crystal	symmetry	theory	atomic volume [Å³ per atom]
Na$_6$Sb$_2$O	C2/c, no. 15	ML-r2SCAN+rVV10	23
KIn2GdO4Br2	P213	ML-r2SCAN+rVV10	20
Th$_5$SiSe$_4$	Immm, no. 71	ML-r2SCAN meta-GGA	27
GaCuPdLa$_3$Zr$_3$	P$\bar{6}$, no. 174	ML-r2SCAN meta-GGA	24